Estimated by a model fitted to DFT

crystal & space group & system & functional & remark & result \\
\hline
AlN & - & pair made of a Mn substitutional on Al and N on the Al site & ML-estimated HSE06 & - & binding energy of the complex for Fermi energy at the conduction band edge (energy released on pairing) -0.65 eV \\
GaN & - & pair made of a Sc substitutional on Ga and the Na interstitial & ML-HSE06 & - & binding energy of the complex for Fermi energy at the conduction band edge (energy released on pairing) 0.11 eV \\
rutile SnO$_2$ & P4$_2$/mnm, No. 136 & pair made of a C substitutional on O and a Ta substitutional on Sn & ML-estimated HSE06 & - & binding energy of the complex for (C$_\text{O}$-Ta$_\text{Sn}$) (q = +5) from C$_\text{O}$ (q = +4) + Ta$_\text{Sn}$ (q = +1) (energy released on pairing) -1.1 eV \\
4H-SiC & P6$_3$mc, No. 186 & pair made of a Ti substitutional on Si and the Cl interstitial & surrogate HSE06 & shallow levels aren't counted & charge-state transition level (-/0) referenced to the VBM 2.5 eV \\
wurtzite ZnO & P63mc & S on O's site next to interstitial Ni & ML-HSE06 & shallow levels aren't counted & charge-state transition level (+/2+) referenced to the VBM 0.98 eV \\
ZnTe & - & pair made of a Cl substitutional on Te and the C interstitial & ML-HSE06 & - & binding energy of the complex for (Cl$_\text{Te}$-C$_\text{i}$) (q = -1) from Cl$_\text{Te}$ (q = +1) + C$_\text{i}$ (q = -2) (energy released on pairing) 1.7 eV \\
alpha-Al$_2$O$_3$ & - & pair made of a Zr substitutional on Al and the N interstitial & estimated HSE06 & - & binding energy of the complex for (Zr$_\text{Al}$-N$_\text{i}$) (q = +1) from Zr$_\text{Al}$ (q = +1) + N$_\text{i}$ (q = 0) (energy released on pairing) 0.55 eV \\
beta-Si$_3$N$_4$ & P6$_3$/m, No. 176 & pair made of an As substitutional on N and an In substitutional on Si & ML-HSE06 & shallow levels aren't counted & charge-state transition level (0/+) under the CBM 4.31 eV \\
Si & - & pair made of the Li interstitial and the Na interstitial & ML-estimated HSE06 & shallow levels aren't counted & charge-state transition level (0/2+) referenced to the VBM 0.98 eV \\
monoclinic ZrO$_2$ & - & pair made of a Ba substitutional on Zr and an In substitutional on Zr & ML-predicted HSE06 & - & binding energy of the complex for (Ba$_\text{Zr}$-In$_\text{Zr}$) (q = -1) from Ba$_\text{Zr}$ (q = 0) + In$_\text{Zr}$ (q = -1) (energy released on pairing) 0.82 eV \\
h-BN & - & pair made of a Cd substitutional on B and a Li substitutional on B & ML-HSE06 & - & binding energy of the complex for (Cd$_\text{B}$-Li$_\text{B}$) (q = +2) from Cd$_\text{B}$ (q = +1) + Li$_\text{B}$ (q = +1) (energy released on pairing) 1.66 eV \\
cuprite Cu$_2$O & - & pair made of a Sn substitutional on Cu and an O vacancy & ML-predicted HSE06 & - & binding energy of the complex for Fermi energy at mid-gap (energy released on pairing) 0.5 eV \\
zinc-blende InP & F-43m & Sn on In's site next to interstitial Co & surrogate HSE06 & - & binding energy of the complex for Fermi energy at the conduction band edge (energy released on pairing) -0.31 eV \\
o-HfO$_2$ & Pca2$_1$, No. 29 & pair made of a Be substitutional on Hf and a La substitutional on Hf & estimated HSE06 & shallow levels aren't counted & charge-state transition level (0/+) referenced to the VBM 0.75 eV \\
AlAs & F-43m & N migration by the interstitial mechanism, zinc-blende, charge +1 & estimated r²SCAN & - & migration barrier 1.71 eV \\
molybdenite (MoS$_2$) & P6$_3$/mmc, No. 194 & pair made of a Be substitutional on Mo and a Cu substitutional on Mo & estimated HSE06 & shallow levels aren't counted & charge-state transition level (2-/-) referenced to the VBM 0.68 eV \\
wurtzite BeO & P63mc & Ti on Be's site next to interstitial Cu & surrogate HSE06 & - & binding energy of the complex for (Ti$_\text{Be}$-Cu$_\text{i}$) (q = -3) from Ti$_\text{Be}$ (q = -2) + Cu$_\text{i}$ (q = -1) (energy released on pairing) 1.31 eV \\
zinc-blende ZnS & - & pair made of a Na substitutional on Zn and the Ni interstitial & ML-HSE06 & shallow levels aren't counted & charge-state transition level (0/+) referenced to the VBM 1.21 eV \\
rutile TiO$_2$ & - & Fe diffusing interstitially, q=+2 & ML-HSE06 & - & migration barrier 1.09 eV \\
low quartz (SiO$_2$) & - & pair made of a Mg substitutional on Si and the Na interstitial & ML-predicted HSE06 & - & binding energy of the complex for (Mg$_\text{Si}$-Na$_\text{i}$) (q = +1) from Mg$_\text{Si}$ (q = 0) + Na$_\text{i}$ (q = +1) (energy released on pairing) 0.99 eV \\
ordered Hf$_{0.5}$Zr$_{0.5}$O$_2$ & Pc, No. 7 & pair made of a Ta substitutional on Zr and the Cu interstitial, an ordered alloy & ML-estimated HSE06 & shallow levels aren't counted & charge-state transition level (+/2+) referenced to the VBM 4.44 eV \\
zinc-blende SiGe & F-43m & Sc on Si's site next to interstitial N, an ordered alloy & surrogate HSE06 & shallow levels aren't counted & charge-state transition level (-/0) referenced to the VBM 0.58 eV \\
2H-WSe$_2$ & - & pair made of an As substitutional on Se and a Sb substitutional on W & ML-predicted HSE06 & - & binding energy of the complex for (As$_\text{Se}$-Sb$_\text{W}$) (q = -2) from As$_\text{Se}$ (q = -1) + Sb$_\text{W}$ (q = -1) (energy released on pairing) -0.6 eV \\
cubic Y2O3 & Ia-3 & B on Y's site next to interstitial Ni & ML-estimated HSE06 & - & binding energy of the complex for neutral pair from neutral constituents (energy released on pairing) 1.21 eV \\